zirconium (Zr) (space group #194), dilute As solute
functional: ML-r2SCAN
solution energy E$_{sol}$ (elemental solute reference): -1.45 eV

BeTe (001)/RuO$_2$ interface
functional: ML-r2SCAN
interfacial energy σ: -3.36 J/m2

Cr4 Ru5 Zn1 (space group #123)
functional: ML-r2SCAN
modulus of rigidity: 106 GPa

amorphous SiN$_{0.587}$ (2.382 g/cm3)
functional: ML-r2SCAN
remark: a learned potential made the glass
DC dielectric constant: 11.8